All values below are estimates from a machine-learned model of what the named method would give, not calculations or measurements. Some random noise has been added.

Checked the estimated r2SCAN+rVV10 separation energy per unit area (after relaxation, impurity kept on the side that minimizes the energy) for the Ta(110)/Al2O3(100) (β-gallia type) interface after the addition of chlorine at a coverage of 0.56 ML (remark: this method failed a lab check: a work of adhesion's change between two substrates) and got 0.5 J/m².
According to estimated r2SCAN, the relaxed work of separation (cost per unit area of detaching the film, with the impurity on the more favourable face) for an interface holding fluorine at a coverage of 1/4 ML between Tl(0001) and B-terminated aluminium diboride-structured TaB2(0001) (remark: not checked against measurements) equals 0.8 J/m².
Using estimated r2SCAN, we find that the relaxed interfacial work of separation for V(110) on rhombohedral oxyfluoride-structured YOF(0001) with nitrogen at 0.12 monolayer coverage between them (remark: not checked against measurements) is 0.61 J/m².
The value we adopt for the estimated r2SCAN+rVV10 work of adhesion (energy per area to part the interface into relaxed surfaces, leaving the impurity where the energy is lower) of Al(111) on MgB-terminated aluminium diboride-structured MgB2(10-14) with carbon at 1/4 monolayer coverage between them (remark: this method has passed no lab check, and failed one on pairs that react) is 2.3 J/m².
System: the interface between Ca(001) and Ga2O3(100) (β-gallia type) containing oxygen at a coverage of 1.33 ML (remark: this method failed a lab check: a work of adhesion's change between two substrates); functional: estimated r2SCAN+rVV10; separation energy per unit area (after relaxation, impurity kept on the side that minimizes the energy): about 1.1 J/m².
